Machine-learning estimates, not calculations

formula	symmetry	system	functional	result
α-quartz GeO2	-	defect pair of a hydrogen interstitial defect and a sodium interstitial defect	ML-HSE	binding energy (positive if they attract) (Fermi level at the conduction band's bottom) 0.84 eV
Si	-	defect pair of a substitutional carbon impurity and a substitutional palladium impurity	ML-HSE	binding energy (positive if they attract) (C_Si(0) + Pd_Si(0) → C_Si–Pd_Si(0)) 0.62 eV
4H-SiC	P63mc	interstitial C next to interstitial Cl	estimated HSE	binding energy (positive if they attract) (Fermi level at the valence band's top) 0.18 eV
baddeleyite (ZrO2)	-	defect pair of a sodium dopant on a zirconium site and a phosphorus dopant on a zirconium site	ML-HSE	binding energy (positive if they attract) (Na_Zr(-3) + P_Zr(+1) → Na_Zr–P_Zr(-2)) 1.36 eV
ZnGaInO4	P2/m	defect pair of a silver dopant on an indium site and a titanium dopant on a gallium site, ordered alloy	surrogate HSE	binding energy (positive if they attract) (Ag_In(-1) + Ti_Ga(+1) → Ag_In–Ti_Ga(0)) 0.48 eV
alpha-Al2O3	R-3c	defect pair of a calcium dopant on an aluminum site and a tungsten dopant on an aluminum site	estimated HSE	binding energy (positive if they attract) (Ca_Al(-1) + W_Al(+2) → Ca_Al–W_Al(+1)) 1.03 eV
HfZrO4	Pc	C on Zr's site next to Te on O's site, an ordered alloy	ML-estimated HSE	binding energy (positive if they attract) (Fermi level at mid-gap) 2.65 eV
c-In2O3	-	defect pair of an aluminum dopant on an indium site and a lutetium dopant on an indium site	ML-predicted HSE	binding energy (positive if they attract) (between neutral defects) 0.02 eV
CuAu-I ordered GaInAs2	-	defect pair of a zirconium dopant on a gallium site and a fluorine interstitial defect, ordered alloy	ML-HSE	binding energy (positive if they attract) (between neutral defects) 1.23 eV
cubic Sc2O3	-	defect pair of a nitrogen dopant on an oxygen site and a fluorine interstitial defect	ML-HSE	binding energy (positive if they attract) (Fermi level at the conduction band's bottom) -0.15 eV
alpha-SnO	-	defect pair of a gallium dopant on a tin site and a titanium dopant on a tin site	ML-HSE	binding energy (positive if they attract) (Ga_Sn(0) + Ti_Sn(0) → Ga_Sn–Ti_Sn(0)) 0 eV
beta-Ga2O3	C2/m	defect pair of a selenium dopant on an oxygen site and a vacant gallium site	estimated HSE	binding energy (positive if they attract) (Se_O(0) + v_Ga(0) → Se_O–v_Ga(0)) 4.18 eV
GaN	-	defect pair of a gallium interstitial and a vanadium interstitial defect	estimated HSE	binding energy (positive if they attract) (between neutral defects) 1.84 eV
α-quartz SiO2	P3221	defect pair of a gallium dopant on a silicon site and a beryllium interstitial defect	ML-HSE	binding energy (positive if they attract) (Ga_Si(-1) + Be_i(0) → Ga_Si–Be_i(-1)) 0.59 eV
cubic Y2O3	Ia-3	defect pair of a zinc dopant on an yttrium site and a copper interstitial defect	surrogate HSE	binding energy (positive if they attract) (between neutral defects) 4.92 eV
CaF2	Fm-3m	Al on Ca's site next to Be on Ca's site	ML-estimated HSE	binding energy (positive if they attract) (Al_Ca(-1) + Be_Ca(-2) → Al_Ca–Be_Ca(-3)) 0.41 eV
HfO2	Pca21	defect pair of a calcium dopant on a hafnium site and a tungsten dopant on a hafnium site	surrogate HSE	binding energy (positive if they attract) (Fermi level at the conduction band's bottom) -1.26 eV
MgO	-	defect pair of a scandium dopant on a magnesium site and an iron interstitial defect	ML-predicted HSE	binding energy (positive if they attract) (Sc_Mg(+1) + Fe_i(+1) → Sc_Mg–Fe_i(+2)) -0.44 eV
β-Si3N4	P63/m	defect pair of an aluminum dopant on a silicon site and a calcium dopant on a silicon site	surrogate HSE	binding energy (positive if they attract) (Al_Si(-1) + Ca_Si(0) → Al_Si–Ca_Si(-1)) 0.37 eV
molybdenite (MoS2)	P63/mmc	defect pair of a phosphorus dopant on a sulfur site and a strontium dopant on a molybdenum site	ML-HSE	binding energy (positive if they attract) (P_S(-1) + Sr_Mo(-1) → P_S–Sr_Mo(-2)) -0.07 eV
ZrSiO4	I41/amd	C on O's site next to a vacancy of Zr	estimated HSE	binding energy (positive if they attract) (C_O(+1) + v_Zr(-4) → C_O–v_Zr(-3)) 2.63 eV
cassiterite (SnO2)	-	defect pair of a calcium dopant on a tin site and an antimony dopant on a tin site	ML-HSE	binding energy (positive if they attract) (between neutral defects) 2.69 eV
ZnO	-	defect pair of a niobium dopant on a zinc site and a vanadium interstitial defect	ML-predicted HSE	binding energy (positive if they attract) (Nb_Zn(+3) + vanadium_i(+3) → Nb_Zn–vanadium_i(+6)) -2.83 eV
AlN	-	defect pair of a gallium dopant on a nitrogen site and a germanium dopant on an aluminum site	ML-predicted HSE	binding energy (positive if they attract) (Ga_N(+3) + Ge_Al(+1) → Ga_N–Ge_Al(+4)) -0.95 eV
Si2N2O	Cmc21	defect pair of an iodine dopant on a nitrogen site and a vacant silicon site	surrogate HSE	binding energy (positive if they attract) (I_N(0) + v_Si(-2) → I_N–v_Si(-2)) 6.14 eV
zinc-blende SiGe	-	defect pair of a vacant germanium site and a lithium interstitial defect, ordered alloy	surrogate HSE	binding energy (positive if they attract) (v_Ge(-2) + Li_i(+1) → v_Ge–Li_i(-1)) 1.51 eV
h-BN	-	defect pair of a cadmium dopant on a boron site and a sodium dopant on a boron site	ML-HSE	binding energy (positive if they attract) (Cd_B(+1) + Na_B(0) + h⁺ → Cd_B–Na_B(+2)) 2.13 eV
zinc-blende GaAs	F-43m	S on As's site next to interstitial Cl	ML-predicted HSE	binding energy (positive if they attract) (between neutral defects) 1.39 eV
C	Fd-3m	defect pair of a substitutional sulfur impurity and a fluorine interstitial defect	ML-estimated HSE	binding energy (positive if they attract) (between neutral defects) 5.6 eV
GaP	-	defect pair of a lithium dopant on a gallium site and a lithium interstitial defect	ML-estimated HSE	binding energy (positive if they attract) (between neutral defects) 2.91 eV
zinc-blende ZnS	F-43m	Ca on Zn's site next to Cl on S's site	ML-estimated HSE	binding energy (positive if they attract) (Fermi level at the conduction band's bottom) 0.23 eV